Estimates, from a fitted model

# ML-estimated point of fusion [K]; ML-estimated enthalpy of formation [eV/atom]; ML-estimated room-temperature thermal conductivity [W/(m K)]
Re0.9Fe0.1 | 2812 -0.04 26.1
AlSc2 | 1654 -0.45 13.7
NiN2I | 818 0.23 5.6
PBr3O6 | 450 -0.74 2.31
Lu3Sb5O12 | 1378 -2.4 2.16
F2 | 78.0 -0.22 2.33
GaMnNd3S7 | 1604 -1.9 1.18
MoBi2S3O12 | 838 -1.5 1.37
Ni2CdRbBr7 | 857 -1.0 0.75
Li4H4In (I4/m, #87) | 753 -0.29 18.9
Na3EuGa2SbSe7 | 1010 -1.1 0.64
CuIr2 | 1839 0.06 52
La0.8Pr1.2Hf2O7 (Fd-3m, #227) | 2522 -3.9 1.67
PbBr4 | 394 -0.56 0.55
RbNi0.2Co0.8Cl3 | 795 -1.6 0.97
RhFeZr4 | 1381 -0.41 5.7
Y6O5 (C2/m, #12) | 2331 -2.9 13.8
YPrO3 | 2425 -3.8 2.38
SnRbCl3 (Pm-3m, #221) | 618 -1.6 1.07
Sr(BrO3)2 | 776 -0.8 1.63
TbSbS4 | 1244 -1.1 1.44
Ag2Zr | 1462 -0.12 31.7
Tl2Na3TeI9 | 600 -0.76 0.276
AsF3 | 299 -2.2 1.29